formula; symmetry; functional; E_vac − E_VBM [eV]
Ag₂Ga₆S₉Si₃Ta₂(001) surface; C2/c; ML-r2SCAN+rVV10; 4.93